Estimates from a network trained on simulations for known or invented materials (not calculations)

Crystal; Space group; Case; Method; Result
RbTlZnSiTe4; C2/c, no. 15; temperature: 300; ML-r2SCAN; isotope-pure κph at T = 300 K, averaged over directions (BTE, r2SCAN) 0.24 W m⁻¹ K⁻¹
NbTeN; P2_1/c, no. 14; calculated at 300 K; ML-r2SCAN; isotopically pure κph 13 W m⁻¹ K⁻¹
AgAsN2; I-42d, no. 122; -; ML-r2SCAN; isotope-pure κph at T = 300 K, averaged over directions (BTE, r2SCAN) 8 W m⁻¹ K⁻¹
SrZrB2S6; R-3; at 300 K; ML-r2SCAN; isotopically pure κph 2.0 W m⁻¹ K⁻¹